Rough figures, taken from calculations and perturbed at random

Compound, Symmetry, System, Method, Remark, Result
cubic Sc2O3, -, Si on Sc's site next to interstitial H, approximate HSE06, -, binding energy (positive if they attract) (Si_Sc(+1) + H_i(-1) → Si_Sc–H_i(0)) 0.53 eV
Cu2O, Pn-3m, "mobile interstitial Al, q = +1, cuprite", approximate r2SCAN, "The r2SCAN search in the smaller supercell gave a path whose top lies 0.6 eV above this path's highest saddle in that same cell; r2SCAN's barrier changed by +0.35 eV from the smaller supercell to the larger, so it may not be converged in the cell's size; In r2SCAN a form with the displaced host atom further from the guest, or the host further rearranged, lies up to 0.2 eV below the lowest compact form", migration enthalpy (in all three dimensions) 0.38 eV
rutile TiO2, P42/mnm, H interstitial beside Ga replacing a Ti atom, approximate HSE06, sensitive to the host's soft mode, charge-neutral pair binding energy 3.24 eV
monoclinic HfO2, P21/c, S_O-Si_Hf pair, approximate HSE06, a level of S_O–Si_Hf may be missing, binding energy associated with S_O(0) + Si_Hf(0) → S_O–Si_Hf(0) 2.52 eV
4H-SiC, -, first-neighbour pair formed by Cl substituting for C and the C vacancy, approximate HSE06, Cl_C–v_C(+1) has rearranged away from the named sites, binding energy (positive if they attract) (Cl_C(+1) + v_C(0) → Cl_C–v_C(+1)) 3 eV
rutile SnO2, -, Ta on Sn's site next to a vacancy of Sn, approximate HSE06, the host may rearrange around Ta_Sn–v_Sn(0); Ta_Sn–v_Sn can rearrange into a lower defect; the host may rearrange around v_Sn(-1); v_Sn can rearrange into a lower defect, complex binding energy for total charge 0 2.08 eV
β-Ga2O3, -, C on O's site next to Zn on Ga's site, approximate HSE06, -, binding energy (positive if they attract) (C_O(+4) + Zn_Ga(-1) → C_O–Zn_Ga(+3)) 2.89 eV
cubic BN, -, Be_B substitution next to Si replacing a B atom, approximate HSE06, -, binding energy for Be_B(-1) + Si_B(+1) → Be_B–Si_B(0) 0.79 eV
zinc-blende BAs, -, Au on interstitial sites in the +1 charge state, approximate HSE06, -, long-range migration barrier (in all three dimensions) 0.71 eV
diamond cubic Si, Fd-3m, Pt_Si-H_i pair, approximate HSE06, -, stabilization energy of the pair in Pt_Si(-1) + H_i(+1) → Pt_Si–H_i(0) 1.44 eV
2H-MoS2, P63/mmc, substitutional Nb on the Mo sublattice paired with a vacancy on the Mo site, approximate HSE06, -, stabilization energy of the pair in Nb_Mo(-1) + v_Mo(-1) → Nb_Mo–v_Mo(-2) -0.39 eV
rock-salt MgO, -, nearest-neighbour pair of Sc at a site normally held by Mg and a vacant O site, approximate HSE06, -, fixed-charge binding energy (q = 0) 0.79 eV
GeO2, -, "S interstitial [+2], rutile", approximate r2SCAN, -, long-range migration barrier (along [1 1 0]) 2.39 eV
wurtzite AlN, P63mc, Ca_Al substitutional defect and an empty Al lattice site on neighbouring sites, approximate HSE06, Ca_Al–v_Al(-4) may not be converged; Ca_Al–v_Al can rearrange into a lower defect; v_Al can rearrange into a lower defect, binding energy (positive if they attract) (Ca_Al(-1) + v_Al(-3) → Ca_Al–v_Al(-4)) -0.39 eV
diamond-cubic Ge, Fd-3m, In_Ge-N_Ge pair, approximate HSE06, -, distance of the 0/-1 level below the conduction band -0.22 eV
hexagonal La2O3, -, Ge on the La sublattice immediately neighbouring the F_O substitutional defect, approximate HSE06, a level of F_O(0) may be missing, neutral-state association energy 2.81 eV
ZnS, F-43m, "interstitial Ca atoms in the +2 charge state, zinc-blende", approximate HSE06, -, migration barrier (in all three dimensions) 0.82 eV
α-Al2O3, -, complex of Mg substituting for Al and the O vacancy, approximate HSE06, -, stabilization energy of the pair in Mg_Al(-1) + v_O(+1) → Mg_Al–v_O(0) 0.71 eV
β-Si3N4, -, Mg substituting for Si immediately neighbouring P occupying one Si site, approximate HSE06, -, +1/0 charge-state transition energy above the VBM 0.39 eV
monoclinic ZrO2, -, carbon in place of one oxygen atom paired with silicon replacing a zirconium atom, approximate HSE06, the host may rearrange around C_O–Si_Zr(+6); C_O–Si_Zr(+6) may not be converged, transition level below conduction band (+6/+4) 2.91 eV
cubic ZnTe, -, P on Te's site next to a vacancy of Zn, approximate HSE06, P_Te–v_Zn can rearrange into a lower defect, binding energy (positive if they attract) (P_Te(-1) + v_Zn(-2) → P_Te–v_Zn(-3)) -1.49 eV
bixbyite In2O3, -, "interstitial Cr in the +3 charge state, unpaired electrons: 3", approximate HSE06, "r2SCAN's barrier changed by -0.30 eV from the smaller supercell to the larger, so it may not be converged in the cell's size", migration barrier (in all three dimensions) 1.79 eV
hexagonal GaN, -, calcium atom occupying a gallium site next to substitutional phosphorus on the nitrogen sublattice, approximate HSE06, Ca_Ga–P_N can rearrange into a lower defect, energy released by the reaction Ca_Ga(0) + P_N(0) → Ca_Ga–P_N(0) -0.24 eV
SiGe, F-43m, "Ag migration by the interstitial mechanism, ordered zinc-blende, charge +1", approximate r2SCAN, -, hopping barrier for long-range diffusion (in all three dimensions) 0.89 eV